Rough figures, taken from calculations and perturbed at random.

The table lists the approximate DFT-HSE06 pairing energy for E_F at midgap (energy released on pairing) for the N-Si pair (NAs–SiGa) in zincblende GaAs (No. 216) as about 0.21 eV.
If approximate HSE06 + spin-orbit coupling is used for the junction between Ge0.6875Si0.3125 and Ge, strained to Si (001), the resulting conduction band offset ΔE_c (positive if lower in Si0.3125Ge0.6875) is 0.06 eV.
Within approximate DFT-HSE06, the metastable (+2/+1) CTL above the VBM for W on Hf's site next to interstitial O in HfZrO4 (Pc, an ordered alloy) comes to 2.6 eV.
The value we adopt for the approximate r2SCAN+rVV10 with HSE06 band edges conduction band offset ΔE_c (positive if lower in WSTe) of monolayer W0.25Mo0.75Se2 stacked on monolayer WSTe is about -0.92 eV.
Note on Bi_As at the AlAs/GaAs(001) interface (1.56×10¹⁴ atoms/cm²): bulk-to-interface segregation energy ΔE_seg (GaAs bulk reference) with approximate DFT-HSE06 is about 0.01 eV.
Here the upper bound to the energy barrier for 2D migration in the (1 0 0) plane for diffusion of O-site C via O vacancies in θ-Al2O3 (charge state -2) (remark: At the highest saddle the closed shell isn't the lowest electronic state) is given by approximate DFT-r2SCAN as 4.3 eV.
In the approximate DFT-r2SCAN description of Ge migration by the interstitial mechanism in ZnS (F-43m, zinc-blende, charge +2) (remark: The lowest form's or the saddle's largest moves, in the smaller cell and then in HSE06, add up to over 0.8 Å, so HSE06's value is less sure), the barrier to long-range migration in three dimensions is 0.62 eV.
